# Properties predicted by machine learning (not simulated directly)

We ran ML-r2SCAN+rVV10 on amorphous Ti$_{0.66}$Zr$_{0.21}$Ta$_{0.13}$O$_{2.065}$ (remark: a learned potential made the glass) and found that its modulus of elasticity is 122 GPa.
We ran ML-DFT (r2SCAN) on tetragonal ScCuOTe (space group P4/nmm) and found that its static dielectric constant κ is 27.9.
We ran ML-r2SCAN+rVV10 on a film of tetragonal BaTiO$_3$(110) on vacancy-ordered double perovskite Cs$_2$ZrCl$_6$(110) (remark: this method failed a lab check) and found that its interfacial work of separation is 0.54 J/m².
We ran ML-r2SCAN+D3 on amorphous As$_{10}$Pb$_{22}$S$_{35}$Te$_{33}$ (remark: a learned potential made the glass) and found that its energy of formation (E$_{form}$) is -0.17 eV atom⁻¹.
When orthorhombic CuSe (copper monoselenide) (space group Pmmn) is calculated with ML-hybrid DFT (HSE06), the estimated band gap is 0.00 eV.
When amorphous SiO2/HfO2 with an oxide layer of 75% Be and 25% W is calculated with ML-DFT (r2SCAN) (remark: a learned potential made the glass; this method failed a lab check; the HfO2 is largely crystalline), the threshold voltage shift ΔV$_{th}$ is 0.095 V.
We ran ML-DFT (r2SCAN) on Nb3Sr on amorphous SiO2 (remark: a learned potential made the glass; this method failed a lab check) and found that its eWF is 2.93 eV.
We ran ML-r2SCAN+rVV10 with HSE06 band edges on a monoclinic HfTe$_3$(001)/monoclinic ScNbO$_4$(010) stack (remark: this method failed a lab check) and found that its electron barrier height is 2.39 eV.
We ran ML-r2SCAN+rVV10 on amorphous Ge4Te76Sb20 (remark: a learned potential made the glass) and found that its density ρ is 5.81 g/cm3.
We ran ML-DD-RSH-CAM with spin-orbit coupling on orthorhombic Nb$_3$Li$_2$NaTe$_2$S$_4$ (space group Amm2) and found that its estimated band gap is 0.85 eV.
We ran ML-r2SCAN with HSE06 band edges on Ti$_2$AlN deposited on AlGaAs$_2$(110) (remark: this method failed a lab check) and found that its electron barrier height is 0.64 eV.
When the (101) surface of TiN2 (space group I4/mcm) is calculated with ML-DFT (r2SCAN), the workfunction is 4.52 eV.
We ran ML-r2SCAN+rVV10 on amorphous Al59Hf37Nb4 oxide (remark: a learned potential made the glass) and found that its density ρ is 6.05 g/cm3.
We ran ML-DFT (r2SCAN) on CaSc8ZnO14 (space group Amm2) and found that its optical dielectric constant calculated with r2SCAN is 4.22.
When an orthorhombic CuTe(001)/monoclinic Ba$_2$ZnO$_3$(001) stack, coincidence cell 3 is calculated with ML-r2SCAN+rVV10 with HSE06 band edges (remark: this method failed a lab check), the electron barrier height is 3.10 eV.
We ran ML-DFT (r2SCAN) on rhombohedral KGaC$_2$O$_6$ (space group R$\bar{3}$) and found that its ΔE$_f$ is -1.76 eV atom⁻¹.
We ran ML-DFT (r2SCAN) on Nb6C5 on ZnO(0001) and found that its specific interfacial energy is -1.52 J/m².
We ran ML-r2SCAN+rVV10 on amorphous Ag$_7$S$_{49}$Sc$_{44}$ (remark: a learned potential made the glass) and found that its density ρ is 3.90 g/cm3.
We ran ML-r2SCAN+rVV10 on tetragonal lead bismuth antimonide PbBiSb$_2$ (space group P4/mmm) and found that its estimated band gap is 0.00 eV.
When the BaWO$_4$(001)–Na(110) interface is calculated with ML-r2SCAN+rVV10 (remark: this method failed a lab check), the interfacial work of separation is 0.39 J/m².
We ran ML-r2SCAN+U on trigonal rubidium zinc chloride RbZnCl$_3$ (space group P$\bar{3}$1c) (remark: without LO-TO splitting) and found that its highest phonon wavenumber at q = 0 (without LO–TO splitting) is 304 cm⁻¹.
When β-Al1.5Ga0.5O3/β-Al0.25Ga1.75Zn3 on β-Al0.75In0.5Ga0.75O3(001) is calculated with an ML model of a dielectric-dependent hybrid with spin–orbit coupling (remark: this method failed a lab check), the CBO (second layer relative to the first layer) is -1.17 eV.
We ran ML-DFT (r2SCAN) on amorphous Al$_2$O$_3$ with a Pd$_3$Os overlayer (remark: a learned potential made the glass; this method failed a lab check) and found that its eWF is 4.80 eV.
When the SiC(110) [F$\bar{4}$3m]/rhombohedral Bi$_2$Te$_3$(0001) heterointerface is calculated with ML-r2SCAN+rVV10 with HSE06 band edges, the VBO (film relative to the substrate) is -0.65 eV.
We ran ML-DFT (r2SCAN) on a dilute Ge impurity in hexagonal Ru (ruthenium metal) (space group P6$_3$/mmc) and found that its solution energy referenced to the solute's elemental chemical potential is 0.22 eV.
When triclinic SnW$_3$V$_6$O$_{24}$ (space group P1) is calculated with ML-r2SCAN+U, the shear modulus is 44.6 GPa.
We ran ML-DFT (r2SCAN) on ScNiMgAl3 (space group I4/mmm) and found that its shear modulus is 61 GPa.
We ran ML-r2SCAN, quasi-harmonic to first order on monoclinic MnMo$_2$O$_6$ (space group P2$_1$/c) and found that its average linear CTE at room temperature (r2SCAN) is 6.6 ×10⁻⁶ K⁻¹.
We ran ML-hybrid DFT (HSE06) on monoclinic hafnium indium zinc arsenide Hf$_2$In$_2$ZnAs (space group Pm) and found that its estimated band gap is 0.00 eV.
We ran ML-DFT (r2SCAN) on the (Ba_Mg + Mg_Ba) defect complex in trigonal Hg$_4$Mg$_2$Sr$_2$BaSb$_6$ (space group P$\bar{3}$m1) (charge: 0) and found that its antisite pair formation energy (nearby sites) is 1.35 eV.
When amorphous In$_5$S$_{27}$Te$_{68}$ is calculated with ML-r2SCAN+rVV10 (remark: a learned potential made the glass), the modulus of elasticity is 19.6 GPa.
We ran ML-r2SCAN+rVV10 on a film of orthorhombic TiGe$_2$(111) on hexagonal Na$_3$As(0001) (remark: this method failed a lab check) and found that its interfacial work of separation is 0.71 J/m².